Machine-learning estimates, not calculations

wurtzite ZnO, 1NN complex of the C_O substitutional defect with Nb at a site normally held by Zn | ML-predicted HSE06 (remark: shallow levels aren't counted) | transition level above valence band (+1/0): 2.21 eV